A fitted model's guesses for materials that may not exist (not simulated directly)

SrMg2(PO4)2 (space group P21/c) | ML-HSE06 | predicted direct band gap 6.87 eV
C21H14Te2S (space group P1, no. 1) | ML-r2SCAN+rVV10 | predicted direct band gap 1.96 eV
Ge2TeO3 (space group I-4, no. 82) | ML-r2SCAN | predicted direct band gap 2.70 eV
Si13H18N2O (space group P21, no. 4) | ML-HSE06 | predicted direct band gap 3.55 eV
Ni3O2S (space group P21/c, no. 14) | ML-r2SCAN+rVV10 | predicted direct band gap 0.80 eV
Na2Ge2O5 (space group Imm2) | ML-HSE06 | predicted direct band gap 4.30 eV
AgSbSe2O8 (space group R-3, no. 148) | ML-HSE06 | predicted direct band gap 3.79 eV
RuPO4 (space group I41md, no. 109) | ML-HSE06 | predicted direct band gap 1.92 eV
C4H8Cl2N8Zn (space group P-1, no. 2) | ML-r2SCAN+rVV10 | predicted direct band gap 4.89 eV
Na8H7ClTe (space group P212121, no. 19) | ML-HSE06 | predicted direct band gap 4.09 eV
Al2ZnBaS5 (space group P21, no. 4) | ML-r2SCAN | predicted direct band gap 3.50 eV
Hf4Bi4O5N4I6 (space group P-4m2, no. 115) | ML-HSE06 | predicted direct band gap 1.79 eV